According to ML-r2SCAN, K2B4O5(OH)4 in Pbcn has an estimated E_gap of 5.91 eV.
According to ML-HSE06, Hf on La's site in La2(CN2)3 in C2/m (remark: further charges may be stable) has an ε(0/−1) − Ev of 3.42 eV.